Ho2OsAl3 in P63/mmc, (0001) surface; ML-r2SCAN; r2SCAN Ead(CO) -2.43 eV
LaRu₂(100) on CuInO₂(112̄0); ML-r2SCAN+rVV10 with HSE06 band edges (remark: this method failed a lab check); n-type Schottky barrier 0.20 eV
Ra₂Ge₆Se₁₃ in Fm3̄m, radium vacancy diffusion, ion charge: 2, path: the easiest; ML-r2SCAN+U on a learned potential's paths; activation energy for migration 1.46 eV
Fe3Si on Si(001), with segregated Ge; ML-r2SCAN with HSE06 band edges (remark: this method failed a lab check); n-type Schottky barrier 0.49 eV